Surrogate-model predictions

Within ML-estimated HSE06, Zr on Ga's site next to interstitial N in wurtzite GaN in P63mc is found to have a binding energy (positive if they attract) (Zr_Ga(+1) + N_i(-1) → Zr_Ga–N_i(0)) of 1.51 eV. Within surrogate HSE06, a carbon-on-sulfur substitution next to a lithium-on-molybdenum substitution (C_S–Li_Mo) in 2H-MoS2 in P63/mmc is found to have a binding energy (positive if they attract) (C_S(0) + Li_Mo(-1) → C_S–Li_Mo(-1)) of 1.4 eV. Interstitial tantalum diffusion in tetragonal SrTiO3 (q=+2) was studied in ML-r2SCAN, where its migration barrier equals 2.03 eV. A hafnium-on-zirconium antisite defect next to a lanthanum-on-zirconium substitution (Hf_Zr–La_Zr) in ordered Hf0.5Zr0.5O2 in Pc (atomically ordered alloy) was studied in estimated HSE06 (remark: shallow levels aren't counted), where its transition level above valence band (-1/-2) equals 5.45 eV. Lu on Al's site next to a vacancy of Al in zinc-blende AlAs in F-43m was studied in ML-estimated HSE06 (remark: shallow levels aren't counted), where its transition level above valence band (+1/0) equals 0.11 eV. Within surrogate HSE06, a silver-on-silicon substitution next to a sulfur-on-carbon substitution (Ag_Si–S_C) in 4H-SiC is found to have a binding energy (positive if they attract) (Ag_Si(-2) + S_C(+2) → Ag_Si–S_C(0)) of 2.75 eV. Within ML-estimated HSE06, a boron-on-silicon substitution next to an oxygen-on-nitrogen antisite defect (B_Si–O_N) in sinoite (Si2N2O) (remark: shallow levels aren't counted) is found to have a transition level above valence band (0/-2) of 6 eV. A copper-on-aluminum substitution next to a hafnium-on-aluminum substitution (Cu_Al–Hf_Al) in alpha-Al2O3 was studied in ML-HSE06, where its binding energy (positive if they attract) (Cu_Al(+1) + Hf_Al(+1) → Cu_Al–Hf_Al(+2)) equals -0.1 eV. Ta on In's site next to interstitial Mn in zinc-blende InP in F-43m was studied in ML-predicted HSE06, where its binding energy (positive if they attract) (Ta_In(+2) + Mn_i(+1) → Ta_In–Mn_i(+3)) equals -0.45 eV. A fluorine-on-oxygen substitution next to a lanthanum-on-hafnium substitution (F_O–La_Hf) in monoclinic HfO2 was studied in estimated HSE06, where its binding energy (positive if they attract) (Fermi level at the host's own trapped hole's level) equals 0.08 eV. Within estimated HSE06, a zirconium-on-zinc substitution next to a beryllium interstitial (Zr_Zn–Be_i) in indium gallium zinc oxide InGaZnO4 in P2/m (atomically ordered alloy) is found to have a binding energy (positive if they attract) (between neutral defects) of -0.7 eV. An aluminum-on-gallium substitution next to a molybdenum-on-gallium substitution (Al_Ga–Mo_Ga) in β-Ga2O3 was studied in surrogate HSE06 (remark: shallow levels aren't counted), where its transition level above valence band (+3/+2) equals 1.32 eV. An arsenic-on-oxygen substitution next to a sulfur-on-oxygen substitution (As_O–S_O) in rutile SnO2 in P42/mnm was studied in ML-predicted HSE06, where its binding energy (positive if they attract) (Fermi level at the conduction band's bottom) equals 0.41 eV. Within surrogate HSE06, a cadmium-on-silicon substitution next to a niobium-on-zirconium substitution (Cd_Si–Nb_Zr) in zircon-type ZrSiO4 is found to have a binding energy (positive if they attract) (Cd_Si(+1) + Nb_Zr(+1) → Cd_Si–Nb_Zr(+2)) of 0.17 eV. Within estimated HSE06, nitrogen at a substitutional site next to a manganese interstitial (N_C–Mn_i) in C in Fd-3m is found to have a binding energy (positive if they attract) (between neutral defects) of 3.78 eV. Within ML-HSE06, a sodium-on-zinc substitution next to a silicon-on-zinc substitution (Na_Zn–Si_Zn) in zinc-blende ZnTe is found to have a binding energy (positive if they attract) (Na_Zn(-1) + Si_Zn(0) → Na_Zn–Si_Zn(-1)) of 0.28 eV.